# Machine-learning estimates for real and hypothetical materials

ML-r²SCAN predicts that Si in dilute solid solution in Re in P6$_3$/mmc, hexagonal has a solution energy referenced to the solute's elemental chemical potential of 0.02 eV.